Machine-learning estimates, not calculations

Calculations on the FeSe2(001)/K2SiF6(111) interface with ML-estimated r2SCAN+rVV10 yield a work of interfacial separation of 0.28 J m⁻².

With ML-estimated r2SCAN+rVV10, we obtain for the Ti2AlN(10-10)/YSi(111) interface a work of interfacial separation of 1.53 J m⁻².